Rough figures, taken from calculations and perturbed at random

| Compound | Symmetry | System | Method | +1/-1 charge-state transition energy above the VBM [eV] |
|---|---|---|---|---|
| monoclinic HfO2 | P21/c | complex of a Sn atom occupying a Hf site and Ta at a Hf site | approximate HSE06 | 4.5 |